Machine-learning estimates (not first-principles results):

When intermetallic HoPdPt (#156) is calculated with ML-r²SCAN, the ε″(633 nm) is 19.